Crystal  Symmetry  Case  Method  Remark  Transition level above valence band (+1/0) [eV]
tetragonal Ti3GeO8  #121  substitutional Al on the Ti site (AlTi)  ML-DD-RSH-CAM  further charges may be stable  1.1
monoclinic Sr2P2O7  #12  substitutional Cl on the O site (ClO)  ML-DFT-HSE06  further charges may be stable  4.3
Cs2Ag4S3  C2/m  In on Ag's site  ML-DD-RSH-CAM  further charges may be stable  1.2
monoclinic InAl3N4  #8  substitutional C on the N site (CN)  ML-DFT-HSE06  further charges may be stable  0.4